Estimated by a model fitted to DFT

When a rhenium–zinc defect pair (Re<sub>Ga</sub>–Zn<sub>Ga</sub>) in zinc-blende GaAs (F-43m, no. 216) is calculated with ML-HSE06 (remark: shallow levels aren't counted), the charge-state transition level (1-/0) under the CBM is 0.43 eV.
When Mg on Y's site next to Zn on Y's site in cubic Y2O3 (Ia-3) is calculated with ML-predicted HSE06 (remark: shallow levels aren't counted), the charge-state transition level (0/1+) under the CBM is 4.8 eV.